BeLuSbO (space group No. 129) | ML-r2SCAN (remark: without LO-TO splitting) | ω_max(Γ) 602 1/cm
Sn3Se3O4F4 (space group No. 36) | ML-r2SCAN (remark: without LO-TO splitting) | ω_max(Γ) 751 1/cm
orthorhombic InLiSe2 | ML-r2SCAN (remark: without LO-TO splitting) | ω_max(Γ) 349 1/cm
VFeSi2O6 (space group No. 61) | ML-r2SCAN+U (remark: without LO-TO splitting) | ω_max(Γ) 1087 1/cm
Fe2O9S2 (space group No. 64) | ML-r2SCAN+U (remark: without LO-TO splitting) | ω_max(Γ) 1277 1/cm
BaS3 (space group No. 113) | ML-r2SCAN (remark: without LO-TO splitting) | ω_max(Γ) 467 1/cm
ordered K1.5Rb0.5BeCl4 (space group No. 2) | ML-r2SCAN+rVV10 (remark: without LO-TO splitting) | ω_max(Γ) 617 1/cm
In2Ba3As4 (space group No. 15) | ML-r2SCAN+rVV10 (remark: without LO-TO splitting) | ω_max(Γ) 210 1/cm
Co15W4 (space group No. 176) | ML-r2SCAN (remark: without LO-TO splitting) | ω_max(Γ) 305 1/cm
Fe2BaH8 (space group No. 97) | ML-r2SCAN (remark: without LO-TO splitting) | ω_max(Γ) 1782 1/cm
ZnIn2Se2S2 (space group P1) | ML-r2SCAN+rVV10 (remark: without LO-TO splitting) | ω_max(Γ) 314 1/cm
Ba2Mn2Cu2Se3S3 (space group P21/m) | ML-r2SCAN (remark: without LO-TO splitting) | ω_max(Γ) 322 1/cm
CrSnAs2O8 (space group No. 11) | ML-r2SCAN+U (remark: without LO-TO splitting) | ω_max(Γ) 934 1/cm
Li4Ta2SbAsO12 (space group P2) | ML-r2SCAN (remark: without LO-TO splitting) | ω_max(Γ) 868 1/cm
YMg2SbO6 (space group No. 146) | ML-r2SCAN (remark: without LO-TO splitting) | ω_max(Γ) 701 1/cm
Pu2NpRb2S6 (space group No. 12) | ML-r2SCAN+rVV10 (remark: without LO-TO splitting) | ω_max(Γ) 284 1/cm